A fitted model's guesses for known or invented materials:

[ML-r²SCAN+rVV10] C13H11NO5 [P-1]: CBM effective mass = 7.3 m₀
[ML-r²SCAN] orthorhombic C2H4N6O [Pnn2, no. 34]: CBM effective mass = 7.6 m₀
[ML-r²SCAN+rVV10] Ba5K2P6 [Pbam]: CBM effective mass = 0.86 m₀
[ML-r²SCAN] orthorhombic Rb3AuP4 [Pmmn, no. 59]: CBM effective mass = 0.65 m₀
[ML-r²SCAN+rVV10] CsRb3Zn2P2 [Pm]: CBM effective mass = 0.58 m₀
[ML-r²SCAN+rVV10] Sr3Al2S6 [C2/c]: CBM effective mass = 1.07 m₀
[ML-r²SCAN] tetragonal BaYMg2RuF11 [P4/mmm, no. 123]: CBM effective mass = 7.2 m₀
[ML-r²SCAN] Ra3GaN3 [Pnma]: CBM effective mass = 0.35 m₀
[ML-r²SCAN] monoclinic KCoZnH6 [P21/c, no. 14]: CBM effective mass = 1.58 m₀
[ML-r²SCAN+rVV10] tetragonal InPSe2S2 [P-4, no. 81]: CBM effective mass = 0.82 m₀
[ML-r²SCAN] triclinic CaPt3Se9 [P1, no. 1]: CBM effective mass = 0.65 m₀
[ML-r²SCAN+U] rhombohedral CdCo(CO3)2 [R-3, no. 148]: CBM effective mass = 3.4 m₀
[ML-r²SCAN+rVV10] monoclinic NaTl5Cl6 [C2/m, no. 12]: CBM effective mass = 0.46 m₀
[ML-r²SCAN+rVV10] orthorhombic CsHgSb [Pbca, no. 61]: CBM effective mass = 0.37 m₀
[ML-r²SCAN] monoclinic BaAg(CO3)2 [C2/c, no. 15]: CBM effective mass = 4.1 m₀
[ML-r²SCAN+U] rhombohedral Gd2CrVO6 [R3, no. 146]: CBM effective mass = 8.9 m₀
[ML-r²SCAN+rVV10] monoclinic C13H15FN2O [P21, no. 4]: CBM effective mass = 5.9 m₀
[ML-r²SCAN+rVV10] LiInNpCl6 [P-31c]: CBM effective mass = 23.7 m₀
[ML-r²SCAN] orthorhombic KLuZnSe3 [Cmcm, no. 63]: CBM effective mass = 0.54 m₀
[ML-r²SCAN] trigonal La2MgBiO2F7 [P3m1, no. 156]: CBM effective mass = 1.77 m₀
[ML-r²SCAN+rVV10] Rb2AgTaTe4 [Fddd]: CBM effective mass = 1.50 m₀
[ML-r²SCAN] triclinic K2PrSbS4 [P-1, no. 2]: CBM effective mass = 0.66 m₀
[ML-r²SCAN] Y2SrPtO6 [R3]: CBM effective mass = 3.5 m₀
[ML-r²SCAN] triclinic Ag3V2F14 [P-1, no. 2]: CBM effective mass = 7.2 m₀